Estimates, from a fitted model

# ML-estimated melting point T_m [K]; ML-estimated volume per atom [Å³]; ML-estimated formation enthalpy [eV/atom]; ML-estimated volume modulus [GPa]; ML-estimated highest optical phonon frequency [wavenumbers]
BaNb3S6: 1849 21 -1.5 72 430
FeIn2O4: 1983 12.6 -1.8 160 650
Ga2Nb: 1576 16.4 -0.32 130 290
Au3Si8: 1040 18.1 -0.01 110 430
KPt2: 1530 19.4 -0.26 110 200
FeInLaSe4: 1419 25 -1.2 51 240
EuIn3: 1167 26 -0.49 48 150
Cl9K3La2: 912 29 -2.6 24 230
CuSn2: 674 21 -0.05 72 170
F: 78.0 15.2 -0.22 4.0 1100
Gd4MgMn: 1083 28 -0.12 42 200
SnIBr: 541 34 -0.66 19 170
Ga3K5Li2Te8: 888 33 -0.9 18 330
Br5CoRb3: 767 35 -1.6 14 190
BaP2Re2: 2086 20 -0.64 90 420
P7V8Zr: 2036 13.6 -0.9 170 450
CeSn5 (P6/mmm): 1021 27 -0.39 57 160
antimony pentafluoride: 374 15.1 -2.3 14 750
Ca2Ba(YO3)2: 2182 15.6 -3.5 110 640
H3Ir: 698 7.4 0.11 90 1900
NbAl2: 1995 16.1 -0.40 140 410
europium(III) iodide: 841 40 -1.5 17 140
FeGeS3: 1122 19.5 -0.53 39 430
Cl6I2Li2Pb3: 687 28 -1.3 22 290